Machine-learning estimates, not calculations

[estimated HSE] alpha-quartz SiO2 (P3221), interstitial K next to interstitial O (remark: shallow levels aren't counted): trap level E_t − E_v (+/0) = 2.78 eV